Neural-network predictions (not first-principles results).

When a (11$\bar{2}$0)-oriented GaCr$_{2}$V$_{2}$C$_{3}$ surface (space group P6$_{3}$/mmc, hexagonal) is calculated with ML-r²SCAN, the surface energy per unit area is 2.2 J m⁻². We ran ML-HSE on GaMgGdO$_{4}$ (space group Pnma, orthorhombic) and found that its estimated bandgap is 5.0 eV. We ran ML-r²SCAN on Sr2SnS3F2 (space group Pnma) and found that its direction-averaged phonon thermal conductivity of the isotopically pure crystal at 300 K from the Boltzmann transport equation with r2SCAN is 2.1 W/(m·K). When a (131)-oriented Ce$_{2}$Hf$_{3}$N$_{6}$ surface (space group C2/m, monoclinic) is calculated with ML-r²SCAN, the vacuum work function is 2.1 eV. When Fe$_{2}$Rh$_{4}$NiCo (space group P4/mmm, tetragonal) is calculated with ML-r²SCAN, the formation enthalpy is -0.1 eV per atom. We ran ML-r²SCAN on Au$_{6}$YSc$_{5}$ (space group Immm, orthorhombic) and found that its plasma frequency ω$_{p}$ is 4.7 eV. When ordered Ca$_{6}$Al$_{1.5}$Ga$_{0.5}$CrPt$_{2}$ (space group Cmcm, orthorhombic) is calculated with ML-r²SCAN, the plasma frequency ω$_{p}$ is 1.9 eV. When a (110)-oriented BeCs surface (space group Pm$\bar{3}$m, cubic) is calculated with ML-r²SCAN, the adsorption energy E$_{ads}$ of H at the r2SCAN level is -0.5 eV. When NbC (100)/1L ZrS$_{2}$ is calculated with ML-r²SCAN+rVV10, the unrelaxed separation energy per unit area is 1.1 J m⁻². When Zn$_{5}$Pt$_{7}$ (space group Pmm2, orthorhombic) is calculated with ML-r²SCAN, the bulk modulus B$_{0}$ is 203 GPa. We ran ML-r²SCAN on SnAgIn$_{3}$Al$_{2}$ (space group C2/c, monoclinic) and found that its formation enthalpy is 0.1 eV per atom. When C$_{12}$H$_{11}$FO$_{4}$S (space group Fddd, orthorhombic) is calculated with ML-HSE, the estimated bandgap is 4.2 eV. When Ta$_{2}$ScS$_{4}$ (space group Imm2, orthorhombic) is calculated with ML-r²SCAN, the bulk modulus B$_{0}$ is 107 GPa. When In$_{3}$SbSe$_{3}$ (space group Pnma, orthorhombic) is calculated with ML-r²SCAN+rVV10 (remark: without LO-TO splitting), the top zone-centre optical mode is 225 cm-1. We ran ML-HSE on Dy2SO6 (space group C2/c) (remark: 4f levels left out) and found that its estimated bandgap is 7.1 eV. When Ru (0001) in contact with orthorhombic perovskite-structured LaScO$_{3}$ (001) is calculated with ML-r²SCAN+rVV10 with HSE06 band edges, the n-type SBH is 2.4 eV. We ran ML-r²SCAN on NiIn$_{4}$Zn$_{6}$Y$_{3}$ (space group Cmmm, orthorhombic) and found that its bulk resistivity at room temperature is 26 μΩ·cm. We ran ML-HSE on YAgO$_{2}$ (space group R$\bar{3}$m, rhombohedral) and found that its clamped-ion dielectric permittivity ε(∞) is 4.1. When F on O's site in Ba2SnO4 (space group I4/mmm) is calculated with ML-r²SCAN with HSE06 band edges (remark: further charges may be stable), the (0/+1) donor level above the valence band is 4.1 eV. When GaSb$_{0.9375}$As$_{0.0625}$/Ga$_{0.4375}$Al$_{0.5625}$As, coherently strained to (001)-oriented GaAs$_{0.1875}$P$_{0.8125}$ is calculated with ML-HSE06+SOC (remark: this method failed a lab check), the CBO (Al$_{0.5625}$Ga$_{0.4375}$As − GaAs$_{0.0625}$Sb$_{0.9375}$) is 0.2 eV. We ran ML-r²SCAN on a learned potential's paths on vacancy-mediated H self-diffusion in C$_{11}$H$_{5}$N$_{3}$O$_{4}$ (space group P$\bar{1}$, triclinic) (ion charge: 2, path: the easiest) and found that its barrier height for migration is 0.8 eV. We ran ML-r²SCAN+rVV10 with HSE06 band edges on a TaAs$_{2}$ (20$\bar{1}$) contact on CuGaSe$_{2}$ (103) (remark: this method failed a lab check) and found that its n-type SBH is 0.6 eV. We ran ML-r²SCAN on Al$_{2}$Li$_{4}$O$_{5}$ (space group C2/c, monoclinic) and found that its rigidity modulus is 57 GPa. We ran ML-r²SCAN on CuZrAsO (space group P$\bar{3}$m1, trigonal) and found that its formation enthalpy is -1.6 eV per atom. We ran ML-LDA on a (110)-oriented Nb$_{3}$Se surface (space group Pm$\bar{3}$n, cubic) and found that its vacuum work function is 4.1 eV. We ran ML-r²SCAN+U on copper(II) gallate (CuGa$_{2}$O$_{4}$) (space group I4$_{1}$/amd, tetragonal) and found that its bulk modulus B$_{0}$ is 190 GPa. We ran ML-r²SCAN with HSE06 band edges on Ru on 6H-SiC(000-1) (remark: this method failed a lab check) and found that its n-type SBH is 1.1 eV. We ran ML-HSE on As at the Te position in AgBaTeF (space group P4/nmm, tetragonal) (remark: further charges may be stable) and found that its (0/+1) donor level above the valence band is 0.1 eV. We ran ML-HSE on the (011) surface of MgF2 (space group Pnma) (from the bulk band edges) and found that its ionization potential (IP) is 11.1 eV. When Ge–Si–Te–Se glass (23 at.% Ge, 5 at.% Si, 10 at.% Te and 62 at.% Se) is calculated with ML-r²SCAN (remark: a learned potential made the glass), the low-frequency dielectric constant is 9. When monolayer WSSe (Se side down) on Zn(0001) is calculated with ML-r²SCAN+rVV10 with HSE06 band edges (remark: this method failed a lab check), the n-type SBH is 0.8 eV. We ran ML-r²SCAN on ReBeON$_{2}$H (space group Pm, monoclinic) and found that its static relative permittivity is 15.